crystal	space group	system	theory	remark	result
KYb(CO3)2	C2/c	(100) surface	ML-r²SCAN	-	surface energy 0.39 J m-2
Nb3In3GaMoS4	R3m	(10-11) surface	ML-RPBE	-	RPBE-calculated hydrogen adsorption energy ΔE_H* -0.30 eV
ThSn4Si2	Cmmm	(001) surface	ML-r²SCAN	-	workfunction 4.27 eV
Nb2MoTc2	P4mm	-	ML-r²SCAN	-	incompressibility 255 GPa
amorphous Ge8In3Se89	-	-	ML-r2SCAN+rVV10	a learned potential made the glass	density ρ 4.29 g/cc
Tb2CoTiO6	P21/c	-	ML-r2SCAN+U	without LO-TO splitting	ω_max(Γ) 690 cm-1
4H-SiC(000-1) with a Ni3Si overlayer	-	-	ML-r²SCAN	-	interfacial energy σ 1.51 J m-2
Al with I in solid solution (700 K)	-	-	ML-r²SCAN	-	grain boundary segregation free energy -1.77 eV
Sc4AuZn3	R-3m	-	ML-r²SCAN	-	G 47.0 GPa
AlN(000-1) with an Ag3In overlayer	-	-	ML-r2SCAN with HSE06 band edges	this method failed a lab check	n-SBH 3.88 eV
amorphous Hf0.9Mg0.1O1.38N0.35 on monolayer MoS2	-	-	ML-r2SCAN with hybrid band edges	a learned potential made the glass; this method failed a lab check	electron barrier from MoS2 into Hf0.9Mg0.1O1.38N0.35 2.22 eV
cubic La2O3(110)/CaCN2(01-12) junction	-	-	ML-r2SCAN+rVV10 with HSE06 band edges	-	hole barrier from La2O3 into CaCN2 -0.82 eV
two-layer KMn2O4F7	-	-	ML-r2SCAN+rVV10	this method failed a lab check	W_sep 0.263 J m-2
Ca3Mg3TeSe	P-4	-	ML-r2SCAN+rVV10	-	intraband plasma frequency 2.85 eV
glassy As16Sb17Se67	-	-	an ML model of a learned potential	-	density ρ 4.72 g/cc
PdSbS	P213	Pd and Sb on each other's sites, charge: 0	ML-r²SCAN	-	formation energy of a close antisite pair 2.64 eV